# Approximate values from a learned model for possibly hypothetical materials (not calculations)

We ran ML-r²SCAN on Sn in Al at 700 K and found that its free energy of grain boundary segregation is -0.7 eV.
We ran ML-r²SCAN on a dilute Al impurity in rhodium metal (Rh) (space group Fm$\bar{3}$m, cubic) and found that its enthalpy of dissolution of the solute from its elemental form is -2.0 eV.